formula & symmetry & method & highest spin moment in any atom-centred sphere [Bohr magnetons] \\
\hline
K2NaCrCl6 & Fm-3m & ML-r²SCAN+U+rVV10 & 2.71 \\
CrRh4Ga3 & R-3m & ML-DFT-r2SCAN & 3.10 \\
NiRh5Al & P4/mmm & ML-DFT-r2SCAN & 0.92 \\
Ca2MnZn3Ge4 & P-4m2 & ML-DFT-r2SCAN & 3.89 \\